Task: estimate the ML-r2SCAN result for SrLa2O4 (space group Cmcm) (at 300 K).
Answer: lattice thermal conductivity including grain-boundary scattering (100 nm grains) 2.45 W/m·K

Task: estimate the ML-r2SCAN result for Br1 Mo1 S1 (space group F$\bar{4}$3m, No. 216) (at 300 K).
Answer: lattice thermal conductivity including grain-boundary scattering (100 nm grains) 3.17 W/m·K

Q: What does ML-r2SCAN give for CaTiH40C32N6 (space group P2/c) (at 300 K)?
A: The lattice thermal conductivity including grain-boundary scattering (100 nm grains) is 1.16 W/m·K.

Task: estimate the ML-r²SCAN+U result for Co1 O4 Zr2 (space group I4$_{1}$/amd, No. 141) (at 300 K).
Answer: lattice thermal conductivity including grain-boundary scattering (100 nm grains) 6.9 W/m·K

Task: estimate the ML-r2SCAN result for Bi4 Nb2 O11 (space group P$\bar{1}$, No. 2) (at 300 K).
Answer: lattice thermal conductivity including grain-boundary scattering (100 nm grains) 1.14 W/m·K

Task: estimate the ML-r²SCAN+U result for Ba1 O5 Zr2 (space group Cmcm, No. 63) (at 300 K).
Answer: lattice thermal conductivity including grain-boundary scattering (100 nm grains) 2.59 W/m·K

Q: What does ML-r²SCAN+U give for H3 In1 (space group R$\bar{3}$c, No. 167) (at 300 K)?
A: The lattice thermal conductivity including grain-boundary scattering (100 nm grains) is 8.4 W/m·K.

Task: estimate the ML-r²SCAN+rVV10 result for Hf1 I1 N1 (space group P1, No. 1) (at 300 K).
Answer: lattice thermal conductivity including grain-boundary scattering (100 nm grains) 5.4 W/m·K

Task: estimate the ML-r2SCAN result for In4 S7 Sr1 (space group Pmn2$_{1}$, No. 31) (at 300 K).
Answer: lattice thermal conductivity including grain-boundary scattering (100 nm grains) 0.57 W/m·K

Q: What does ML-r2SCAN give for C$_{8}$H$_{16}$CaO$_{9}$P$_{2}$ (space group C2/c, No. 15) (at 300 K)?
A: The lattice thermal conductivity including grain-boundary scattering (100 nm grains) is 1.36 W/m·K.

Task: estimate the ML-r²SCAN+rVV10 result for Be1 S1 (space group P4$_{2}$/mnm, No. 136) (at 300 K).
Answer: lattice thermal conductivity including grain-boundary scattering (100 nm grains) 30.5 W/m·K

Q: What does ML-r²SCAN+rVV10 give for Se3 Sn4 Te1 (space group R3m, No. 160) (at 300 K)?
A: The lattice thermal conductivity including grain-boundary scattering (100 nm grains) is 0.99 W/m·K.

Q: What does ML-r2SCAN give for Ca1 F2 O7 Y2 Zr2 (space group P$\bar{1}$, No. 2) (at 300 K)?
A: The lattice thermal conductivity including grain-boundary scattering (100 nm grains) is 2.76 W/m·K.

Task: estimate the ML-r²SCAN+rVV10 result for Li1 Rb2 S4 V1 (space group Fddd, No. 70) (at 300 K).
Answer: lattice thermal conductivity including grain-boundary scattering (100 nm grains) 0.57 W/m·K

Task: estimate the ML-r2SCAN result for Ce2 Ni1 O14 S2 Se1 Te1 (space group P$\bar{1}$, No. 2) (at 300 K).
Answer: lattice thermal conductivity including grain-boundary scattering (100 nm grains) 1.27 W/m·K

Q: What does ML-r²SCAN+rVV10 give for Mg2TeS (space group Cm) (at 300 K)?
A: The lattice thermal conductivity including grain-boundary scattering (100 nm grains) is 4.16 W/m·K.

Task: estimate the ML-r²SCAN+U result for La2FeGeO6 (space group P-1) (at 300 K).
Answer: lattice thermal conductivity including grain-boundary scattering (100 nm grains) 2.47 W/m·K

Task: estimate the ML-r2SCAN result for Al1 Nb8 O32 Y7 (space group P1, No. 1) (at 300 K).
Answer: lattice thermal conductivity including grain-boundary scattering (100 nm grains) 2.18 W/m·K

Q: What does ML-r2SCAN give for Fe2Al2Sb2O9 (space group Pbam) (at 300 K)?
A: The lattice thermal conductivity including grain-boundary scattering (100 nm grains) is 3.49 W/m·K.

Task: estimate the ML-r²SCAN+U result for Co1 O6 Sc1 Te1 (space group P4$_{2}$nm, No. 102) (at 300 K).
Answer: lattice thermal conductivity including grain-boundary scattering (100 nm grains) 11.2 W/m·K

Task: estimate the ML-r2SCAN result for Ga5 La3 O14 Pd1 (space group P321, No. 150) (at 300 K).
Answer: lattice thermal conductivity including grain-boundary scattering (100 nm grains) 1.02 W/m·K

Q: What does ML-r2SCAN give for NaErTe2 (space group C2/c) (at 300 K)?
A: The lattice thermal conductivity including grain-boundary scattering (100 nm grains) is 1.36 W/m·K.

Task: estimate the ML-r2SCAN result for Co1 I2 O6 (space group P2$_{1}$, No. 4) (at 300 K).
Answer: lattice thermal conductivity including grain-boundary scattering (100 nm grains) 1.76 W/m·K

Task: estimate the ML-r2SCAN result for BaInReO6 (space group P312) (at 300 K).
Answer: lattice thermal conductivity including grain-boundary scattering (100 nm grains) 1.91 W/m·K